Learned estimates of DFT results.

When RaCr4O7 (Pnma) is calculated with ML-r2SCAN, the mean lattice thermal conductivity with one isotope of each element at 300 K by the Boltzmann equation in r2SCAN is 8.0 W/(m K).

When tetragonal BeMgO2 (I-42d) is calculated with ML-r2SCAN, the mean lattice thermal conductivity with one isotope of each element at 300 K by the Boltzmann equation in r2SCAN is 34 W/(m K).

We ran ML-r2SCAN on cubic Sc2MgSe4 (Fd-3m) (300 K) and found that its isotopically pure lattice thermal conductivity is 7.0 W/(m K).

We ran ML-r2SCAN on KYSiO3 (C2/m) (at 300 K) and found that its isotopically pure lattice thermal conductivity is 3.13 W/(m K).

When orthorhombic FeMnO3 (Ibca) (300 K) is calculated with ML-r2SCAN+U, the isotopically pure lattice thermal conductivity is 11.4 W/(m K).

We ran ML-r2SCAN on monoclinic MoTiZnO6 (Cc) (temperature: 300) and found that its mean lattice thermal conductivity with one isotope of each element at 300 K by the Boltzmann equation in r2SCAN is 2.29 W/(m K).

We ran ML-r2SCAN+rVV10 on hexagonal ordered Ta1.5Nb0.5S3 (P6322) (300 K) and found that its isotopically pure lattice thermal conductivity is 30.0 W/(m K).

We ran ML-r2SCAN on rhombohedral PtMgS3 (R3c) (temperature: 300) and found that its mean lattice thermal conductivity with one isotope of each element at 300 K by the Boltzmann equation in r2SCAN is 17.0 W/(m K).

When tetragonal MnCu2GeS4 (I-4) (300 K) is calculated with ML-r2SCAN, the isotopically pure lattice thermal conductivity is 6.2 W/(m K).

When RbInSi7P2 (P21/c) is calculated with ML-r2SCAN, the mean lattice thermal conductivity with one isotope of each element at 300 K by the Boltzmann equation in r2SCAN is 6.4 W/(m K).

We ran ML-r2SCAN on orthorhombic ordered In0.5Sc0.5N (Pmc21) and found that its mean lattice thermal conductivity with one isotope of each element at 300 K by the Boltzmann equation in r2SCAN is 49 W/(m K).

We ran ML-r2SCAN on tetragonal BiOCl (P4/nmm) (300 K) and found that its isotopically pure lattice thermal conductivity is 3.6 W/(m K).

When monoclinic AcSbO4 (C2/c) is calculated with ML-r2SCAN, the mean lattice thermal conductivity with one isotope of each element at 300 K by the Boltzmann equation in r2SCAN is 4.9 W/(m K).

We ran ML-r2SCAN on tetragonal Mg7Si2Bi2 (P-4m2) and found that its mean lattice thermal conductivity with one isotope of each element at 300 K by the Boltzmann equation in r2SCAN is 1.59 W/(m K).

We ran ML-r2SCAN on rhombohedral SrLi4Sb2 (R-3m) (temperature: 300) and found that its mean lattice thermal conductivity with one isotope of each element at 300 K by the Boltzmann equation in r2SCAN is 3.5 W/(m K).

When Na2CaHfSe4 (P2/m) is calculated with ML-r2SCAN, the mean lattice thermal conductivity with one isotope of each element at 300 K by the Boltzmann equation in r2SCAN is 2.21 W/(m K).